Machine-learning estimates, not calculations

Formula  Symmetry  Case  Theory  Remark  Result
zinc(II) selenide  -  Be-Li pair (Be_i–Li_Zn)  ML-predicted HSE06 hybrid DFT  -  binding energy Eb for Fermi energy at the valence band edge (positive means attraction) 1.23 eV
rutile germania  -  K-Zn pair (K_i–Zn_Ge)  surrogate HSE06 hybrid DFT  shallow levels aren't counted  ε(+/0) − Ev 0.51 eV
gallium(III) arsenide  -  Cr-Cu pair (Cr_i–Cu_Ga)  ML-estimated HSE06 hybrid DFT  -  binding energy Eb for neutral defects (positive means attraction) 2.14 eV
HfZrO4  Pc  Ta migration by the interstitial mechanism, ordered ferroelectric, charge +5  estimated r2SCAN meta-GGA  -  migration barrier 2.51 eV
cubic Sc2O3  Ia-3  F on O's site next to Ti on Sc's site  ML-estimated HSE06 hybrid DFT  shallow levels aren't counted  acceptor ionization energy (0/-) 5.6 eV
monoclinic zirconium dioxide  -  Zn-W pair (Zn_Zr–W_Zr)  ML-predicted HSE06 hybrid DFT  shallow levels aren't counted  ε(-/2-) − Ev 3.99 eV
gallium(III) nitride  -  Ge-Ca pair (Ge_Ga–Ca_Ga)  estimated HSE06 hybrid DFT  -  binding energy Eb for Fermi energy at the conduction band edge (positive means attraction) 0.56 eV
aluminum arsenide  -  S diffusing interstitially, q=+1  ML-estimated HSE06 hybrid DFT  -  migration barrier 1.3 eV
bixbyite indium(III) oxide  Ia-3, no. 206  Ti-Ti pair (Ti_In–Ti_In)  ML-predicted HSE06 hybrid DFT  -  binding energy Eb for Fermi level at the host's own trapped hole's level (positive means attraction) -0.25 eV
orthorhombic hafnia  Pca2_1, no. 29  vacancy-Li pair (V_Hf–Li_Hf)  estimated HSE06 hybrid DFT  -  binding energy Eb for Li_Hf^3- + V_Hf^0 ⇌ (Li_Hf-V_Hf)^3- (positive means attraction) 1.16 eV
monoclinic IGZO  P2/m, no. 10  Se-Mg pair (Se_O–Mg_In), ordered alloy  ML-predicted HSE06 hybrid DFT  -  binding energy Eb for Mg_In^- + Se_O^2+ ⇌ (Mg_In-Se_O)^+ (positive means attraction) 1.21 eV
rutile stannic oxide  P4_2/mnm, no. 136  Fe-Br pair (Fe_i–Br_O)  surrogate HSE06 hybrid DFT  -  binding energy Eb for neutral defects (positive means attraction) 0.14 eV
orthorhombic disilicon dinitride oxide  Cmc2_1, no. 36  P-Ge pair (P_N–Ge_Si)  ML-estimated HSE06 hybrid DFT  shallow levels aren't counted  ε(+/0) − Ev 0.96 eV
silicon  -  vacancy-assisted diffusion of substitutional Sn on Si sites, q=-2  ML-estimated r2SCAN meta-GGA  -  migration barrier 1.57 eV
indium(III) phosphide  -  Fe-Be pair (Fe_i–Be_In)  surrogate HSE06 hybrid DFT  -  binding energy Eb for Fermi energy at the conduction band edge (positive means attraction) 0.3 eV
α-stannous oxide  P4/nmm, no. 129  Ta-Na pair (Ta_Sn–Na_Sn)  ML-estimated HSE06 hybrid DFT  -  binding energy Eb for Na_Sn^- + Ta_Sn^+ ⇌ (Na_Sn-Ta_Sn)^0 (positive means attraction) 0.31 eV
4H-silicon carbide  P6_3mc, no. 186  Cu-Sr pair (Cu_i–Sr_Si)  surrogate HSE06 hybrid DFT  shallow levels aren't counted  acceptor ionization energy (0/-) 1.26 eV
α-quartz SiO2  P3221  Br on O's site next to a vacancy of O  surrogate HSE06 hybrid DFT  shallow levels aren't counted  Ec − ε(0/-) 2.08 eV
cubic Y2O3  Ia-3  S on O's site next to interstitial Fe  ML-estimated HSE06 hybrid DFT  shallow levels aren't counted  ε(3+/2+) − Ev 1.27 eV
cubic zinc sulphide  -  N-Cl pair (N_i–Cl_S)  ML-HSE06 hybrid DFT  -  binding energy Eb for Cl_S^+ + N_i^- ⇌ (Cl_S-N_i)^0 (positive means attraction) 0.92 eV
h-BN  P63/mmc  Zr on B's site next to interstitial Cu  surrogate HSE06 hybrid DFT  shallow levels aren't counted  ε(+/0) − Ev 3.1 eV
β-silicon nitride  P6_3/m, no. 176  C diffusing interstitially, q=0  estimated HSE06 hybrid DFT  -  migration barrier 1.14 eV
zinc-blende Si0.5Ge0.5  -  P-Ga pair (P_Si–Ga_Ge), ordered alloy  estimated HSE06 hybrid DFT  -  binding energy Eb for Ga_Ge^- + P_Si^+ ⇌ (Ga_Ge-P_Si)^0 (positive means attraction) 0.63 eV
La2O3  P-3m1  As migration by the vacancy mechanism, hexagonal, on O's site, paired with a vacancy of O, charge +3  estimated r2SCAN meta-GGA  -  migration barrier 1.72 eV